Rough figures, taken from calculations and perturbed at random.

Within approximate r2SCAN+rVV10 with HSE06 band edges, the p-type SBH for Pm-3m MgPd(110) on F-43m YNiBi(110) (remark: this method failed a lab check: a barrier's change between two metals on one substrate) comes to 0.43 eV.
Within approximate DFT (r2SCAN), the segregation energy from bulk In0.5Ga0.5As for the Sn-on-Ga or Sn-on-In substitutional defect at the interface of In0.5Ga0.5As on (001) InP (at a coverage of 0.72 × 10¹⁴ atoms cm⁻²) comes to about 0.1 eV.
Method: approximate hybrid DFT (HSE06); property: energy barrier for migration within the (0 0 1) plane; structure: migration of the fluorine interstitial in hexagonal BN (singly negative); value: about 0.0 eV.
What does approximate hybrid DFT (HSE06) give for the pairing energy (neutral defects, energy cost of separating the pair) of a nitrogen–scandium defect pair (N_{i}–Sc_{Ga}) in hexagonal GaN? about 0.26 eV.
The value we adopt for the approximate hybrid DFT (HSE06) pairing energy (neutral defects, energy cost of separating the pair) of Sn on Ge's site next to Sn on Ge's site in zinc-blende SiGe (F-43m, an ordered alloy) (remark: Sn_Ge–Sn_Ge(0) can rearrange into a lower defect; Sn_Ge(0) can rearrange into a lower defect) is -0.1 eV.
Note on CoSn2 on Ge(001) (remark: this method failed its lab check): n-type SBH with approximate r2SCAN with HSE06 band edges is about 0.4 eV.
Approximate DFT (r2SCAN) W_sep (unrelaxed) for the a-SiO2/TaZr interface (remark: a learned potential made the glass): about 2.84 J/m2.
In approximate hybrid DFT (HSE06), the pairing energy (Fermi level at the host's own trapped hole's level, energy cost of separating the pair) associated with a gallium–gallium defect pair (Ga_{Ti}–Ga_{Ti}) in rutile (O2Ti) (remark: sensitive to the host's soft mode; Ga_Ti–Ga_Ti can rearrange into a lower defect) is about 0.3 eV.
Next is single-layer MoS2 contacted by WSi2 (110) (remark: the sheet didn't stay whole), where approximate r2SCAN+rVV10 puts the W_ad (unrelaxed) at about 1.26 J/m2.
Approximate r2SCAN+rVV10 with HSE06 band edges puts the valence band discontinuity ΔE_v (positive if higher in MgTiO3) for rhombohedral MgTiO3 (01-12)/monoclinic ScAl3N4 (010) [wurtzite (11-20)] at about -1.46 eV.
For the metastable trap level E_t − E_v (-1/0) for a fluorine–carbon defect pair (F_{O}–C_{O}) in HfO2 (Pca21, No. 29), the approximate DFT (r2SCAN) value is about 1.64 eV.
